Surrogate-model predictions

[ML-r²SCAN+rVV10] I41md TaAs(103) on P6/mmm TaB2(10-11): work of separation W_sep = 1.78 J/m2